Values estimated by a neural network for known or invented materials.

[ML-DFT (r2SCAN)] Sc4TiNi8Au7 in P3m1: spin polarisation of current = 3 %